ML-r²SCAN+rVV10 predicts that the (100) face of triclinic La2FeVO6 in No. 2 has an ionization energy of 3.49 eV.
ML-r²SCAN gives the (10-11) face of hexagonal lithium hydrogen selenite in No. 176 an ionization energy of 6.76 eV.
ML-r²SCAN predicts that the (101) face of monoclinic Mn2Zr3S8 in No. 12 has an ionization energy of 5.74 eV.
ML-r²SCAN gives the (210) face of orthorhombic Cs2CdP2O7 in No. 62 an ionization energy of 5.89 eV.
ML-r²SCAN+rVV10 gives the (110) surface of RbSeO3F in Pnma an ionization energy of 7.66 eV.
ML-r²SCAN gives the (312) face of monoclinic Na2In4O7 in No. 15 an ionization energy of 5.49 eV.
ML-r²SCAN predicts that the (20-21) face of hexagonal calcium oxide in No. 194 has an ionization energy of 3.91 eV.
ML-r²SCAN gives the (100) face of monoclinic Al3Ga4Te9S in No. 8 an ionization energy of 5.19 eV.